Surrogate-model predictions

fcc Co (100)/YCu5 (0001) junction | ML-r²SCAN+rVV10 | ideal work of separation (W_sep): 3.87 J m⁻²
NbRu (101)/BaWO4 (101) junction | ML-r²SCAN+rVV10 (remark: this method failed a lab check: work of separation) | ideal work of separation (W_sep): 1.04 J m⁻²
Nb3Al2C (110)/LiTl (110) junction | ML-r²SCAN+rVV10 | ideal work of separation (W_sep): 1.93 J m⁻²
orthorhombic SrZrO3 (001)/RbCl (110) junction | ML-r²SCAN+rVV10 | ideal work of separation (W_sep): 0.55 J m⁻²